Values estimated by a neural network:

Calculations on K2ZrTe3 in C2/m with ML-r2SCAN+rVV10 yield a magnetic moment of 0.00 μB/atom. With ML-DFT-r2SCAN, we obtain for orthorhombic Ca$_{36}$Ga$_{14}$PtN$_{29}$ in Cmmm an optical reflectivity R at 450 nm of 27 %. Calculations on Co2NbIn in P4/mmm with ML-DFT-r2SCAN yield a Young's modulus of 202 GPa. Calculations on tetragonal LaSrSbO in P4/nmm (T = 300 K) with ML-DFT-r2SCAN yield a lattice component of thermal diffusivity of 3.0 mm²/s. Calculations on orthorhombic SrPbPtS$_{4}$ in Pnma with ML-r2SCAN with spin–orbit coupling yield a valence-band spin-splitting coefficient α of 0.000 eV Å. Calculations on monoclinic RhFe$_{2}$Cu$_{8}$ in C2/m with ML-DFT-r2SCAN yield a Fermi-level density of states g(E$_{F}$) in the presence of SOC of 0.47 per eV per atom. Calculations on Cu3Al3S8 in R-3m with ML-r2SCAN+rVV10 yield an energy of the lowest non-ferromagnetic order relative to the ferromagnetic state of -1 meV per magnetic atom. Calculations on tetragonal Y$_{2}$MnV$_{2}$Si$_{3}$O$_{12}$ in I4$_{1}$/acd with ML-r2SCAN+rVV10 and r2SCAN yield a hole polaron effective mass of 10 m₀. Calculations on orthorhombic Cs$_{4}$Sc$_{4}$SeS$_{7}$ in C222$_{1}$ with ML-r2SCAN and r2SCAN+rVV10 yield an electronic polarizability of 56 Å³ per formula unit. With ML-r2SCAN+rVV10, we obtain for PdCoO$_{2}$ (0001) [R-3m]/Lu$_{2}$O$_{3}$ (100) [Ia-3] an interface dipole potential of 1.1 eV. With ML-r2SCAN+rVV10, we obtain for the triclinic CsPO$_{2}$S (1-10) surface in P-1 a direction-averaged surface stress (tensile positive) of 0.2 N/m. With ML-r2SCAN+U+rVV10 shifted to the HSE06 gap, we obtain for monoclinic LiCuCoI$_{4}$ in P2$_{1}$/c a photovoltaic efficiency limit of a 0.5 μm film from direct optical transitions of 12 %. With ML-r2SCAN+rVV10, we obtain for C28H28AgN14 in P-1 an elastic constant C$_{11}$ of 19 GPa. With ML-DFT-r2SCAN, we obtain for rhombohedral HfWTe$_{4}$ in R-3 a ratio of bulk to shear moduli (K/G) of 1.5. With ML-DFT-r2SCAN, we obtain for hexagonal Mg$_{2}$Co$_{12}$P$_{7}$ in P-6 a largest atomic magnetic moment of 0.9 μ_B. With ML-DFT-r2SCAN, we obtain for tetragonal Ba$_{5}$Br$_{8}$Cl$_{2}$ in P4/m a r2SCAN E$_{g}$ w/o SOC of 5.0 eV. Calculations on orthorhombic RaZn$_{2}$(BO$_{3}$)$_{2}$ in P2$_{1}$2$_{1}$2$_{1}$ with ML-DFT-r2SCAN yield an elastic constant C$_{12}$ of 64 GPa. With ML-r2SCAN shifted to the HSE06 gap, we obtain for Na2Ni3O4 in Fmmm a predicted absorption edge offset above E$_{g}$ of 0.33 eV. With ML-DFT-HSE06, we obtain for the trigonal La$_{2}$ScAs$_{3}$ (10-12) surface in P-3m1 (from the bulk band edges) an electron affinity of 3.8 eV. With ML-DFT-r2SCAN, we obtain for orthorhombic Sc$_{4}$As$_{3}$Se in Cmmm a ρ × λ (best axis) of 23 ×10⁻¹⁶ Ω m². Calculations on alpha-gallium fluoride with ML-DFT-r2SCAN yield a linear birefringence of 0.01. With ML-r2SCAN+rVV10, we obtain for triclinic Sr$_{2}$SiSnIBr$_{3}$O$_{7}$ in P-1 a Young's modulus of 48 GPa. Calculations on rhombohedral CaV$_{4}$S$_{8}$ in R-3m with ML-r2SCAN+rVV10 yield an optical reflectivity R at 450 nm of 27 %. With ML-DFT-r2SCAN, we obtain for AgAlOS in I212121 a linear birefringence of 0.07.